Learned estimates of DFT results for real and hypothetical materials:

Calculations on the (0001) surface of Ba3Si6O9N4 (P3) (from the bulk band edges) with ML-r²SCAN yield an ionization potential of 3.95 eV.
Calculations on the (1 1 1) facet of Cs2 Ga1 Na1 P3 Sn2 (C2/m) (from the bulk band edges) with ML-HSE yield an ionization potential of 3.12 eV.
Calculations on the (2-1-12) facet of Ba1 O6 Pd1 Te1 (P312) (from the bulk band edges) with ML-HSE yield an ionization potential of 7.47 eV.
Calculations on the (0001) facet of Ge1 Hg1 O3 (R-3) (from the bulk band edges) with ML-r²SCAN+rVV10 yield an ionization potential of 6.03 eV.
With ML-r²SCAN+U, we obtain for the (0 1 0) facet of Fe4 Mg3 O24 V6 (P-1) (from the bulk band edges) an ionization potential of 7.65 eV.
With ML-HSE, we obtain for the (010) surface of BaAu2O4 (Cmmm) (from the bulk band edges) an ionization potential of 4.77 eV.
Calculations on the (0001) surface of Rh2S3 (P-31c) (from the bulk band edges) with ML-HSE yield an ionization potential of 5.94 eV.
Calculations on the (1 1 1) facet of Ba2 Cu1 O6 Ta1 (Fm-3m) (from the bulk band edges) with ML-r²SCAN+U yield an ionization potential of 4.95 eV.